Surrogate-model predictions

Crystal; Method; Remark; Work of separation [J/m²]
I4/mcm Ta2Ni(211)/R-3m B6As(10-11) junction; ML-predicted r2SCAN+rVV10; this method failed a lab check: work of separation; 4.17